AuPd2Mg3Y3 (P-62m, #189) by ML-r2SCAN -> mass density 6.3 g cm⁻³
Mg5Ca2As4P2 (P-1, #2) by ML-r²SCANh -> mass density 3.2 g cm⁻³
SbAsS2O (P4mm, #99) by ML-HSE06+D3 -> mass density 4.6 g cm⁻³
K4CdAsP (Cm) by ML-r2SCAN -> mass density 2.5 g cm⁻³
InPt4MgSc2 (P4/mmm, #123) by ML-r2SCAN -> mass density 12 g cm⁻³
Ga5Pd5Y2 (Pmmm, #47) by ML-r2SCAN -> mass density 8.4 g cm⁻³
Ca5Y3Cu8Ta16 (P4/mmm) by ML-r2SCAN -> mass density 10 g cm⁻³
LiThF5 (P21/c) by ML-r2SCAN -> mass density 6.1 g cm⁻³
PdLa2Ba (Cmcm, #63) by ML-r2SCAN -> mass density 5.8 g cm⁻³
Pd13Mo2Cu13 (Cmcm, #63) by ML-r2SCAN -> mass density 11 g cm⁻³
Pt3PdLaB (P6/mmm, #191) by ML-r2SCAN -> mass density 14 g cm⁻³
TaNaSi2O6 (P2_1/c, #14) by ML-r²SCAN+U -> mass density 4.9 g cm⁻³
Mo2Se3S4 (C2, #5) by ML-r²SCAN+rVV10 -> mass density 4.6 g cm⁻³
Au2Pd15Ag2Fe3Sc6 (Cm, #8) by ML-r2SCAN -> mass density 10 g cm⁻³
Pt6SnY2O12 (Fmmm, #69) by ML-r2SCAN -> mass density 10 g cm⁻³
Zn3Ca3K2Cs4As6 (P-4m2, #115) by ML-r²SCAN+rVV10 -> mass density 4.2 g cm⁻³
Al3Cr4Hf2C3 (P1, #1) by ML-r2SCAN -> mass density 7.4 g cm⁻³
LaTl3O6 (Ia-3, #206) by ML-r²SCAN+U -> mass density 8.9 g cm⁻³
CaCu2Co2O6 (I-42m, #121) by ML-r2SCAN -> mass density 5.6 g cm⁻³
SnTl11Zr8Ce (Cmcm, #63) by ML-r2SCAN -> mass density 11 g cm⁻³
CaNi3B4Ir3 (I4/mmm, #139) by ML-r2SCAN -> mass density 11 g cm⁻³
Sc6Cd2O (Fm-3m) by ML-PBEsol -> mass density 4.9 g cm⁻³
La3Cu2AcO8 (P4mm) by ML-r2SCAN -> mass density 7.4 g cm⁻³
La4PdTe3 (Cmmm) by ML-r2SCAN -> mass density 6.6 g cm⁻³
SrAlZn2Ge2MoN7 (Pc) by ML-r2SCAN -> mass density 5.5 g cm⁻³
Zn3Co2Y4 (P-1, #2) by ML-r2SCAN -> mass density 6.0 g cm⁻³
CuBaBr3 (P2_1/c, #14) by ML-r²SCAN+rVV10 -> mass density 5.0 g cm⁻³
NiAg2Ca2O2Se2 (I4/mmm, #139) by ML-r2SCAN -> mass density 5.9 g cm⁻³
SnHg2AsS6O24 (R3, #146) by ML-r²SCANh -> mass density 4.0 g cm⁻³
CH6N5LiO3 (C2/c, #15) by ML-r²SCAN+rVV10 -> mass density 1.7 g cm⁻³
Ti7Hf6Nd14C3 (Cmc2_1, #36) by ML-r2SCAN -> mass density 7.7 g cm⁻³
PtPdAg2Li2S4 (P1, #1) by ML-r²SCAN+rVV10 -> mass density 6.1 g cm⁻³